README: all listed values are machine-learned estimates of what the stated method would give and should not be cited as calculations or measurements. Some random noise has been added.

As for Pd2Si(0001) (Fe2P structure) coated with Bi(0001), with 4.2e14 atoms/cm² of H at the boundary (remark: not checked against measurements), the relaxed separation work (lower of the values for leaving the impurity on the film or on the substrate) with ML-estimated r2SCAN comes out at about 0.7 J/m².
With ML-estimated r2SCAN, the interfacial work of separation (both surfaces relaxed, impurity retained by the one that binds it more strongly) for the Cr(110)/Pb-ended tetragonal perovskite-type PbTiO3(100) interface after the addition of 9.2e14 Mg atoms per square centimetre (remark: not checked against measurements) is about 1.3 J/m².
For reference, the ML-estimated r2SCAN+rVV10 relaxed work of separation (impurity left on the energetically preferred surface) for TiN(001) on B-ended Ta2B(001) (CuAl2 structure) with C at a coverage of 0.44 ML where the two meet (remark: this method has passed no lab check, and failed one on pairs that react) is 0.9 J/m².
The entry for the Pb(111)/CrB-type NbB(010) interface with 8.8e14 atoms/cm² of S (remark: not checked against measurements) records the ML-estimated r2SCAN impurity-modified work of separation as 0.3 J/m².
For the relaxed work of separation (cost per unit area of detaching the film, with the impurity on the more favourable face) of the Mo(110)/V-ended V3Si(001) (A15 structure) junction incorporating Cl impurities at 1.1e15 cm⁻² (remark: not checked against measurements), ML-estimated r2SCAN yields 1.4 J/m².
[ML-estimated r2SCAN+rVV10] The interfacial work of separation for the Ba(110)/bixbyite-type Sc2O3(110) stack with C at 6.6 atoms per nm² between the layers (remark: this method failed a lab check: a work of adhesion's change between two substrates) is about 0.5 J/m².
System: NiAl(110) bonded to rhombohedral oxyfluoride-type YOF(0001) with O at 9.1 atoms per nm² in between (remark: this method failed a lab check: a work of adhesion's change between two substrates); functional: ML-estimated r2SCAN+rVV10; relaxed film-substrate work of separation: 0.74 J/m².
The entry for Sn(100) deposited over 3.1e14 atoms/cm² of O on Ti-ended Ti3SiC2(0001) (312 MAX structure) (remark: not checked against measurements) records the ML-estimated r2SCAN relaxed work of adhesion as 2.0 J/m².
As for Fe(110) in contact with bixbyite-type Sc2O3(110) across an interface containing 7.3 atoms/nm² of C (remark: not checked against measurements), the relaxed work of separation with ML-estimated r2SCAN comes out at 1.2 J/m².
Estimated relaxed work of adhesion for Co(0001)/rock salt-type LiF(001) with B at a coverage of 0.17 ML between film and substrate (remark: not checked against measurements) (ML-estimated r2SCAN): 0.3 J/m2.
Modelling Pd(001) bonded to rutile-type SnO2(110) with Mg at a coverage of 0.45 ML in between (remark: this method failed a lab check: a work of adhesion's change between two substrates) with ML-estimated r2SCAN+rVV10, one finds that the interfacial work of separation is 2.4 J/m2.
According to ML-estimated r2SCAN, the interfacial work of separation (both surfaces relaxed, impurity retained by the one that binds it more strongly) for Bi(0001) in contact with β-gallia-type Ga2O3(100) across an interface containing an amount of H equivalent to 1.67 ML (remark: not checked against measurements) equals 0.1 J/m2.
ML-estimated r2SCAN puts the relaxed film-substrate work of separation for an overlayer of Sn(100) on Al-ended V2AlC(0001) (211 MAX structure) with 1.2e15 H atoms per square centimetre at the buried interface (remark: not checked against measurements) at 0.29 J/m².
For Au(001) in contact with Si-ended FeSi-type CoSi(111) across an interface containing N at 0.94 monolayer coverage (remark: this method has passed no lab check, and failed one on pairs that react), the film-substrate work of separation (including relaxation, with the impurity remaining on the surface where it is more stable) expected from ML-estimated r2SCAN+rVV10 is about 0.9 J/m².
Result for In(101)/RuSi(110) (caesium chloride structure) with O at an areal density of 11.1 nm^-2 between film and substrate (remark: not checked against measurements), ML-estimated r2SCAN level, work of separation after relaxation: about 0.9 J/m2.
For Ag(001) on Ti-ended Ti2SC(0001) (211 MAX structure) with 9.4 P atoms per square nanometre where the two meet (remark: not checked against measurements), ML-estimated r2SCAN gives the relaxed film-substrate work of separation as 1.0 J/m².
The ML-estimated r2SCAN+rVV10 relaxed film-substrate work of separation for Rh(111) on rhombohedral perovskite-type LaAlO3(10-10) with N at an areal density of 5.7 nm^-2 between them (remark: this method failed a lab check: a work of adhesion's change between two substrates) is 1.0 J/m2.
